README: all listed values are machine-learned estimates of what the stated method would give and should not be cited as calculations or measurements. Some random noise has been added.

The estimated hybrid DFT (HSE06) functional places the E_b (positive means attraction) for neutral defects for Br on N's site next to interstitial S in h-BN (P63/mmc) at about 7.2 eV.
According to estimated r²SCAN+rVV10, the separation energy per unit area (after relaxation, impurity kept on the side that minimizes the energy) for the Sn(100)/ReB₂(112̄0) (rhenium diboride structure) stack with an amount of S equivalent to 1.17 ML between the layers (remark: this method has passed no lab check, and failed one on pairs that react) equals 0.4 J/m^2.
Within the estimated DFT (r2SCAN) approximation, the relaxed film-substrate work of separation for the Co(0001)/Al-terminated LiAlO₂(101) (γ-LiAlO2 structure) stack with H at 9.6 atoms per nm² between the layers (remark: not checked against measurements) takes the value 0.8 J/m^2.
The estimated hybrid DFT (HSE06) value of the complex binding energy (neutral defects, energy cost of separating the pair) for a Be–F defect pair (Be_Si–F_O) in hafnon (hafnium silicate) is 7.0 eV.
For the binding energy of the complex (energy released on pairing) for neutral pair from neutral constituents for the F–Pd complex (Fᵢ–Pdᵢ) in zinc-blende Si₀.₅Ge₀.₅ (F4̄3m, #216, an ordered alloy), the estimated hybrid DFT (HSE06) value is 0.8 eV.
The relaxed interfacial work of separation that estimated r²SCAN+rVV10 assigns to the TiN(001)/Ni₂B(101) (CuAl2 structure) interface with 5.0e14 O atoms per square centimetre (remark: this method has passed no lab check, and failed one on pairs that react) is about 1.71 J/m^2.
If you need the solute segregation energy (energy with the dopant at its preferred interface site less that with it in the semiconductor) for the Ta interstitial at the boundary between Si(001) and a film of a-Ta₀.₆Si₀.₄O₂.₃ (remark: an idealized interface; a learned potential made the glass), estimated DFT (r2SCAN) gives about 0.2 eV.
Within the estimated r²SCAN+rVV10 approximation, the work of adhesion (energy per area to part the interface into relaxed surfaces, leaving the impurity where the energy is lower) for Pd(001) in contact with TiO₂(110) (rutile structure) across an interface containing 3.9e14 atoms/cm² of C (remark: this method failed a lab check: a work of adhesion's change between two substrates) takes the value 1.05 J/m^2.
Here the impurity-modified work of separation for the Tl(0001)-on-ZrO₂(1̄11) (baddeleyite structure) interface carrying C at a dose of 1.3e15 cm^-2 (remark: not checked against measurements) is given by estimated DFT (r2SCAN) as about 0.0 J/m^2.
